{"formula": "TiVNi2Te5", "sg": "No. 187", "xc": "ML-r2SCAN meta-GGA", "resistivity at 300 K [μΩ cm]": 123}
{"formula": "Al5B2", "sg": "No. 58", "xc": "ML-r2SCAN meta-GGA", "resistivity at 300 K [μΩ cm]": 12.2}
{"formula": "Y5MgZn6", "sg": "Immm", "xc": "ML-r2SCAN meta-GGA", "resistivity at 300 K [μΩ cm]": 49}
{"formula": "KCu2", "sg": "P63/mmc", "xc": "ML-r2SCAN meta-GGA", "resistivity at 300 K [μΩ cm]": 18.4}
{"formula": "Sc4ZrN5", "sg": "No. 87", "xc": "ML-r2SCAN meta-GGA", "resistivity at 300 K [μΩ cm]": 13.3}
{"formula": "Sc8C5", "sg": "No. 166", "xc": "ML-r2SCAN meta-GGA", "resistivity at 300 K [μΩ cm]": 57}
{"formula": "Pd3S4", "sg": "No. 12", "xc": "ML-r2SCAN meta-GGA", "resistivity at 300 K [μΩ cm]": 52}
{"formula": "UInSn3Te5", "sg": "No. 191", "xc": "ML-r2SCAN meta-GGA", "resistivity at 300 K [μΩ cm]": 139}
{"formula": "ScMgZn11", "sg": "No. 12", "xc": "ML-r2SCAN meta-GGA", "resistivity at 300 K [μΩ cm]": 12.7}
{"formula": "La4Mg3As12P", "sg": "I4/mmm", "xc": "ML-DFT (PBEsol)", "resistivity at 300 K [μΩ cm]": 32.8}
{"formula": "AuCu2Pd5", "sg": "No. 71", "xc": "ML-r2SCAN meta-GGA", "resistivity at 300 K [μΩ cm]": 6.6}
{"formula": "ScHfSn", "sg": "No. 194", "xc": "ML-DFT (PBEsol)", "resistivity at 300 K [μΩ cm]": 45.5}
{"formula": "ScPd4P2", "sg": "No. 136", "xc": "ML-r2SCAN meta-GGA", "resistivity at 300 K [μΩ cm]": 57}
{"formula": "BaTi3InMo13Rh", "sg": "No. 38", "xc": "ML-r2SCAN meta-GGA", "resistivity at 300 K [μΩ cm]": 43.9}
{"formula": "CaNi5", "sg": "No. 191", "xc": "ML-PBEsol + spin-orbit coupling", "resistivity at 300 K [μΩ cm]": 11.2}
{"formula": "K3Sb3Pd2Ru2", "sg": "No. 139", "xc": "ML-r2SCAN meta-GGA", "resistivity at 300 K [μΩ cm]": 36.2}
{"formula": "Cr2GaB", "sg": "No. 194", "xc": "ML-PBEsol + spin-orbit coupling", "resistivity at 300 K [μΩ cm]": 59}
{"formula": "La4Pd12In", "sg": "Im-3m", "xc": "ML-DFT (PBEsol)", "resistivity at 300 K [μΩ cm]": 19.7}
{"formula": "DyBaAl", "sg": "No. 189", "xc": "ML-r2SCAN meta-GGA", "resistivity at 300 K [μΩ cm]": 126}
{"formula": "YTaC2", "sg": "R-3m", "xc": "ML-r2SCAN meta-GGA", "resistivity at 300 K [μΩ cm]": 33.7}
{"formula": "EuGe2-type SrGe2", "xc": "ML-DFT (PBEsol)", "resistivity at 300 K [μΩ cm]": 46.1}
{"formula": "La4S3", "sg": "Cmmm", "xc": "ML-DFT (PBEsol)", "resistivity at 300 K [μΩ cm]": 45.2}
{"formula": "Mn13Si2B4", "sg": "P-42m", "xc": "ML-r2SCAN meta-GGA", "resistivity at 300 K [μΩ cm]": 108}
{"formula": "ThRh2B2C", "sg": "No. 139", "xc": "ML-DFT (PBEsol)", "resistivity at 300 K [μΩ cm]": 12.3}